Surrogate-model predictions

1. NdTe(100)/LaSF(101): estimated r2SCAN+rVV10 (remark: this method failed a lab check: work of separation) ideal work of separation 0.77 J/m2
2. TiSi(001)/hexagonal Co(0001): estimated r2SCAN+rVV10 ideal work of separation 3.69 J/m2
3. V(110)/Mg-terminated MgB₂(0001) (aluminium diboride structure) stack: estimated r2SCAN+rVV10 (remark: this method has passed no lab check, and failed one on pairs that react) ideal work of separation 2.85 J/m2
4. Ru₇B₃(0001)/cubic ZrO₂(111): estimated r2SCAN+rVV10 (remark: this method failed a lab check: work of separation) ideal work of separation 2 J/m2
5. Li(110)/Zr-terminated CaZrO₃(010) (orthorhombic perovskite structure) stack: estimated r2SCAN+rVV10 (remark: this method failed a lab check: a work of adhesion's change between two substrates) ideal work of separation 1.19 J/m2
6. P-6m2 WC(10-10) on I-42m Cu2HgSiTe4(001): estimated r2SCAN+rVV10 (remark: this method failed a lab check: work of separation) ideal work of separation 1.14 J/m2
7. Pd(110)/Bi₂O₂Te(101): estimated r2SCAN+rVV10 (remark: this method failed a lab check: work of separation) ideal work of separation 1.9 J/m2
8. Pm-3m ZrRu(100) on I-42d AgInS2(110): estimated r2SCAN+rVV10 (remark: this method failed a lab check: work of separation) ideal work of separation 2.85 J/m2
9. F-43m AlP(110) on Ibam SiS2(100): estimated r2SCAN+rVV10 ideal work of separation 0.17 J/m2
10. Cu₃Sn(100)/ZrRu(110): estimated r2SCAN+rVV10 ideal work of separation 3.25 J/m2
11. Pmn21 Cu3AsS4(010) on Pna21 ZnCl2(100): estimated r2SCAN+rVV10 ideal work of separation 0.64 J/m2
12. Ta₂Se(001)/HfSe₂(0001): estimated r2SCAN+rVV10 (remark: this method failed a lab check: work of separation) ideal work of separation 0.41 J/m2